Approximate values: calculated results with some random noise added.

Approximate PBE0 puts the (-2/-4) thermodynamic transition level above the valence band edge for B on Si's site next to P on Si's site in β-Si3N4 (P63/m) (remark: some electrons of B_Si–P_Si(-4) may be the host's own; B_Si–P_Si(-4) may not be converged) at about 5.63 eV.
Evaluating the (+2/+1) thermodynamic transition level above the valence band edge for P on Si's site next to a vacancy of Si in ZrSiO4 (I41/amd) (remark: the host may rearrange around P_Si–v_Si(+2); P_Si–v_Si(+1) can rearrange into a lower defect; the host may rearrange around P_Si–v_Si(+1); P_Si–v_Si can rearrange into a lower defect; a lower state of P_Si–v_Si(+2) may be missing) with approximate hybrid DFT (HSE06) gives 1.08 eV.
Evaluating the (0/-2) thermodynamic transition level above the valence band edge for a defect pair of Hf-site Ga and Zr-site La in HfZrO4 (Pc, alloy with ordered site occupancy) (remark: the host may rearrange around Ga_Hf–La_Zr(0)) with approximate hybrid DFT (HSE06) gives about 1.60 eV.
The approximate DFT (r2SCAN) result for the (+1/0) thermodynamic transition level above the valence band edge of the Ge–vacancy pair in C (Fd-3m) is 0.6 eV.
We consider a N vacancy in zinc blende BN (remark: v_N can rearrange into a lower defect), for which the approximate DFT (r2SCAN) (+2/+1) thermodynamic transition level above the valence band edge is about -0.02 eV.
Next is a defect pair of Y-site Zr and a H interstitial defect in cubic Y2O3 (Ia-3), where approximate DFT (r2SCAN) puts the (+2/0) thermodynamic transition level above the valence band edge at about 2.6 eV.
The entry for a defect pair of a substitutional Au impurity and a vanadium interstitial defect in c-Si records the approximate hybrid DFT (HSE06) acceptor ionization energy (0/-1) as 1.21 eV.
What does approximate hybrid DFT (HSE06) give for the (-2/-3) thermodynamic transition level above the valence band edge of a defect pair of an O-on-N antisite and a Si vacancy in sinoite (Si2N2O) (remark: O_N–v_Si(-3) may not be converged; O_N–v_Si can rearrange into a lower defect)? 3.79 eV.
With the approximate DFT (r2SCAN) functional, the (-1/-2) thermodynamic transition level above the valence band edge for a defect pair of Hf-site Al and Hf-site Ta in HfZrO4 (Pc, alloy with ordered site occupancy) works out to 4.36 eV.
Density functional theory with approximate hybrid DFT (HSE06) puts the (-1/-2) thermodynamic transition level above the valence band edge for a defect pair of Ga-site Si and a Ga vacancy in zinc blende GaP (F-43m) (remark: Si_Ga–v_Ga can rearrange into a lower defect) at about 0.22 eV.
If you need the (-1/-2) thermodynamic transition level above the valence band edge for a defect pair of Si-site C and Si-site Zr in quartz (SiO2) (P3221) (remark: C_Si–Zr_Si(-2) has rearranged away from the named sites; the host may rearrange around C_Si–Zr_Si(-2)), approximate PBE0 gives about 7.42 eV.
